| compound | functional | specific interface energy γi [J m-2] |
|---|---|---|
| FeB4/ZnO (000-1) Schottky contact | ML-r2SCAN | 0.66 |
| LaGe/ZnS (001) Schottky contact | ML-r2SCAN | -1.33 |
| Zr5Pb3/Ga2AsSb (110) Schottky contact | ML-r2SCAN | -0.34 |
| TiSb2/AlN (0001) Schottky contact | ML-r2SCAN | 1.95 |
| Au3In on CdS(000-1) | ML-r2SCAN | 0.30 |
| Nb3Ge/Ge (111) Schottky contact | ML-r2SCAN | 0.63 |
| Hf2Au/GaN (10-10) Schottky contact | ML-r2SCAN | -0.62 |
| Au3Zn/GaN (10-10) Schottky contact | ML-r2SCAN | 1.14 |